Surrogate-model predictions

compound; method; remark; result
tetragonal Mo3B2(110) on cubic ZnSe2(110); ML-estimated r2SCAN+rVV10; this method failed a lab check: work of separation; work of separation (WoS) 3.44 J/m^2
tetragonal BiOBr(001) on orthorhombic Pb2OClF(111); ML-estimated r2SCAN+rVV10; -; work of separation (WoS) 0.24 J/m^2
Ba(110) on HfSiO4(101) (zircon structure); ML-estimated r2SCAN+rVV10; this method failed a lab check: a work of adhesion's change between two substrates; interfacial cleavage energy 1.39 J/m^2
rhombohedral CaGa2As2(10-14) on rhombohedral KNdTe2(0001); ML-estimated r2SCAN+rVV10; -; work of separation (WoS) 0.36 J/m^2